Machine-learning estimates, not calculations

Calculations on orthorhombic perovskite-structured YAlO$_{3}$(010) with an Ir(001) overlayer with ML-estimated r²SCAN+rVV10 (remark: this method failed a lab check: a work of adhesion's change between two substrates) yield a work of separation of 2.35 J/m².

With ML-estimated r²SCAN+rVV10, we obtain for a CuAu-type NbIr(110)/orthorhombic Pd$_{3}$S(001) junction a work of separation of 3.83 J/m².

Calculations on I4/mmm Pt2Si(112) on F-43m GaAs(110) with ML-estimated r²SCAN+rVV10 (remark: this method failed a lab check: work of separation) yield a work of separation of 1.69 J/m².

Calculations on a trigonal BiPO$_{4}$(0001)/hexagonal CaIn$_{2}$P$_{2}$(0001) junction with ML-estimated r²SCAN+rVV10 yield a work of separation of 1.36 J/m².

With ML-estimated r²SCAN+rVV10, we obtain for P42/n Zr3Si(100) on P4/nmm WO3(001) (remark: this method failed a lab check: work of separation) a work of separation of 3.95 J/m².

With ML-estimated r²SCAN+rVV10, we obtain for a cubic LaCd(110)/hexagonal ZrNi$_{3}$(10$\bar{1}$0) junction a work of separation of 3.2 J/m².

With ML-estimated r²SCAN+rVV10, we obtain for Cmcm La3TaO7(100) on I-42d CaGeN2(001) a work of separation of 1.25 J/m².

Calculations on P-3m1 Ba3MgNb2O9(0001) on Cmc21 Ge2ON2(100) with ML-estimated r²SCAN+rVV10 yield a work of separation of 1.34 J/m².